Estimated by a model fitted to DFT

Calculations on the Cmce CoGe2 (110)/P6_3/mmc Ta3AlC2 (0001) interface with surrogate r²SCAN+rVV10 yield a separation work of 4.54 J m⁻².

Calculations on the P-3m1 CaMg2As2 (0001)/I4_1/amd CaCrO4 (100) interface with surrogate r²SCAN+rVV10 yield a separation work of 1.01 J m⁻².

With surrogate r²SCAN+rVV10, we obtain for the P-3m1 Ag2F (01-11)/Im-3m Mo (100) interface a separation work of 2.97 J m⁻².

Calculations on Sc(0001) on MoSi2(101) (molybdenum disilicide structure) with surrogate r²SCAN+rVV10 (remark: this method has passed no lab check, and failed one on pairs that react) yield an ideal work of separation (W_sep) of 3.99 J m⁻².